Estimates for ideal, clean interfaces

[estimated r²SCAN+rVV10] Fm-3m HfB12(100)/Fm-3m Co(111): work of separation = 4.74 J/m²
[estimated r²SCAN+rVV10] Immm Nb3B4(001)/Fm-3m SrF2(110) (remark: this method failed a lab check: work of separation): work of separation = 0.69 J/m²